Approximate values from a learned model for known or invented materials.

With ML-r2SCAN, we obtain for Pd8AlBi2 (C2/m) an ε2 at 3 eV excluding the intraband (Drude) term of 10.8.

Calculations on Hf5Pt4Ag (P4/mmm) with ML-r2SCAN yield an ε2 at 3 eV excluding the intraband (Drude) term of 5.71.

Calculations on TaIrO4 (Cm) with ML-r2SCAN+rVV10 yield an elastic constant C66 of 47.4 GPa.

Calculations on CdZn3S4 (P-43m) with ML-r2SCAN+rVV10 and r2SCAN yield a largest electromechanical coupling k_t² of 0.54 %.

With ML-r2SCAN, we obtain for Ba3MnV3C3N4 (C2/m) a largest site-resolved magnetic moment of 2.57 μ_B.

Calculations on AsNiSc (P-62m, no. 189) with ML-r2SCAN yield a degree of transport spin polarisation of 8 %.

With ML-r2SCAN, we obtain for LaZn3As3 (R-3) a total magnetic moment per atom of 0.000 Bohr magnetons per atom.

Calculations on NaLaS2 (R-3m) with ML-r2SCAN yield an elastic constant C44 of 21.9 GPa.

With ML-r2SCAN, we obtain for GaSi3Zn12 (R-3m, no. 166) a ρ0 × λ of 9.5 ×10⁻¹⁶ Ω m².

With ML-r2SCAN, we obtain for BiMgO6V (P-31c, no. 163) an estimated logarithmic volume derivative of the minimum direct bandgap of -1.49 eV.

With ML-r2SCAN+rVV10, we obtain for orthorhombic Rb2P3(111) on a cubic Ge(100) substrate an interface dipole (ID) of -2.42 eV.

Calculations on Rh2Sb2Yb (I4/mmm, no. 139) with ML-r2SCAN yield an optical absorption per unit volume of a small spherical particle in water between 400 and 700 nm of 21.2 μm²/μm³.